## YBiAl₂O₆ in Cmmm
ML-DFT-HSE06 results
ε_inf: 4.65

## RaTi₄(PO₄)₆ in R-3
ML-DFT-HSE06 results
ε_inf: 3.27

## barium hexafluorozirconate in R-3
ML-DFT-HSE06 results
ε_inf: 2.29

## NaLiP₂PbO₇ in P-1
ML-DFT-HSE06 results
ε_inf: 2.86

## TiGeO₄ in Cmmm
ML-DFT-r2SCAN results
r2SCAN electronic dielectric constant: 5.36

## Cd2HgSe3 in P31c
ML-r2SCAN and r2SCAN+rVV10 results
ε_inf: 8.3

## CsRbF₂ in Pnma
ML-DFT-HSE06 results
ε_inf: 2.14

## Mg2V2O7 in C2/m
ML-DFT-HSE06 results
ε_inf: 3.82